ML-DFT-r2SCAN predicts that tetragonal Ca3Nb2O8 in I-4 has a κ_L (avg., isotopically pure, 300 K, r2SCAN-BTE) of 1.9 W m⁻¹ K⁻¹.
an ML model of a dielectric-dependent hybrid with spin–orbit coupling gives a BaTiO3/La0.5Y0.5Al0.75Sc0.25O3 heterostructure on a (001) KNbO3 substrate (remark: this method failed a lab check) a conduction band offset ΔE_c (positive if lower in BaTiO3) of 3.1 eV.